{"formula": "monoclinic MgY4Se7", "sg": "Cm, No. 8", "case": "Fe incorporated on the Mg sublattice", "xc": "ML-r²SCAN+rVV10 with HSE06 band edges", "remark": "further charges may be stable", "transition level above valence band (+1/0) [eV]": 0.5}
{"formula": "Cu2ScGaO4", "sg": "P-3m1", "case": "Y on Sc's site", "xc": "ML-hybrid DFT (HSE06)", "remark": "further charges may be stable", "transition level above valence band (+1/0) [eV]": 0.0}
{"formula": "cubic CaO", "sg": "Fm-3m, No. 225", "case": "H interstitial", "xc": "ML-r²SCAN with HSE06 band edges", "remark": "further charges may be stable", "transition level above valence band (+1/0) [eV]": 3.8}
{"formula": "HfMnO4", "sg": "P2/c", "case": "interstitial Hf", "xc": "ML-r²SCAN with HSE06 band edges", "remark": "further charges may be stable", "transition level above valence band (+1/0) [eV]": 3.0}
{"formula": "tetragonal HfMgN2", "sg": "I41/amd, No. 141", "case": "Nb incorporated on the Hf sublattice", "xc": "ML-hybrid DFT (HSE06)", "remark": "further charges may be stable", "transition level above valence band (+1/0) [eV]": 1.7}
{"formula": "orthorhombic Al2Ga2As2O9", "sg": "Pbam, No. 55", "case": "Nb incorporated on the As sublattice", "xc": "ML-hybrid DFT (HSE06)", "remark": "further charges may be stable", "transition level above valence band (+1/0) [eV]": 2.7}
{"formula": "orthorhombic ZnCa2O3", "sg": "Cmc21, No. 36", "case": "Zr incorporated on the Ca sublattice", "xc": "ML-hybrid DFT (HSE06)", "remark": "further charges may be stable", "transition level above valence band (+1/0) [eV]": 3.8}
{"formula": "monoclinic Al2Ca4Si2O11", "sg": "C2, No. 5", "case": "vanadium incorporated on the Al sublattice", "xc": "ML-DD-RSH-CAM", "remark": "further charges may be stable", "transition level above valence band (+1/0) [eV]": 3.1}
{"formula": "tetragonal AlCuS2", "sg": "I-42d, No. 122", "case": "Al self-interstitial", "xc": "ML-hybrid DFT (HSE06)", "remark": "further charges may be stable", "transition level above valence band (+1/0) [eV]": 2.4}
{"formula": "orthorhombic Sn3YN5", "sg": "P212121, No. 19", "case": "Sn self-interstitial", "xc": "ML-r²SCAN with HSE06 band edges", "remark": "further charges may be stable", "transition level above valence band (+1/0) [eV]": 1.9}
{"formula": "TiOBrF", "sg": "Cmcm", "case": "F vacancy", "xc": "ML-r²SCAN with HSE06 band edges", "remark": "further charges may be stable", "transition level above valence band (+1/0) [eV]": 2.1}
{"formula": "orthorhombic ReTlO4", "sg": "Pbcn, No. 60", "case": "Tl vacancy", "xc": "ML-hybrid DFT (HSE06)", "remark": "further charges may be stable", "transition level above valence band (+1/0) [eV]": 0.8}
{"formula": "cubic SnZrBa2O6", "sg": "Fm-3m, No. 225", "case": "F incorporated on the O sublattice", "xc": "ML-hybrid DFT (HSE06)", "remark": "further charges may be stable", "transition level above valence band (+1/0) [eV]": 4.9}
{"formula": "rhombohedral ZrSeS", "sg": "R3m, No. 160", "case": "H interstitial", "xc": "ML-hybrid DFT (HSE06)", "remark": "further charges may be stable", "transition level above valence band (+1/0) [eV]": 1.3}
{"formula": "monoclinic TiBe3BaN4", "sg": "Cm, No. 8", "case": "N vacancy", "xc": "ML-r²SCAN with HSE06 band edges", "remark": "further charges may be stable", "transition level above valence band (+1/0) [eV]": 2.7}
{"formula": "P2Te2O9", "sg": "Cc", "case": "Cl on O's site", "xc": "ML-hybrid DFT (HSE06)", "remark": "further charges may be stable", "transition level above valence band (+1/0) [eV]": 3.8}
{"formula": "ScVO4", "sg": "I41/amd", "case": "interstitial H", "xc": "ML-hybrid DFT (HSE06)", "remark": "further charges may be stable", "transition level above valence band (+1/0) [eV]": 3.1}
{"formula": "MgGeP2", "sg": "I-42d", "case": "In on Mg's site", "xc": "ML-hybrid DFT (HSE06)", "remark": "further charges may be stable", "transition level above valence band (+1/0) [eV]": 2.1}
{"formula": "orthorhombic ZnCu2GeS4", "sg": "Pmn21, No. 31", "case": "As incorporated on the Ge sublattice", "xc": "ML-hybrid DFT (HSE06)", "remark": "further charges may be stable", "transition level above valence band (+1/0) [eV]": 0.8}
{"formula": "tetragonal GeSe2", "sg": "I-42d, No. 122", "case": "Sb incorporated on the Ge sublattice", "xc": "ML-r²SCAN+rVV10 with HSE06 band edges", "remark": "further charges may be stable", "transition level above valence band (+1/0) [eV]": 1.1}
{"formula": "Ge4OSe3", "sg": "R3m", "case": "F on Se's site", "xc": "ML-r²SCAN+rVV10 with HSE06 band edges", "remark": "further charges may be stable", "transition level above valence band (+1/0) [eV]": 0.6}
{"formula": "tetragonal MgSb2O4", "sg": "P42/mbc, No. 135", "case": "Cl incorporated on the O sublattice", "xc": "ML-hybrid DFT (HSE06)", "remark": "further charges may be stable", "transition level above valence band (+1/0) [eV]": 3.0}
{"formula": "Cu2CdGeTe2S2", "sg": "C2", "case": "Ni on Cu's site", "xc": "ML-hybrid DFT (HSE06)", "remark": "further charges may be stable", "transition level above valence band (+1/0) [eV]": 0.4}
{"formula": "tetragonal Li8N2Se", "sg": "I41md, No. 109", "case": "F incorporated on the Se sublattice", "xc": "ML-r²SCAN with HSE06 band edges", "remark": "further charges may be stable", "transition level above valence band (+1/0) [eV]": 1.7}